Neural-network predictions for known or invented materials

We ran ML-r²SCAN and r²SCAN+rVV10 on ordered GaSe₀.₂₅S₀.₇₅ in R3m and found that its static dielectric constant is 8.5.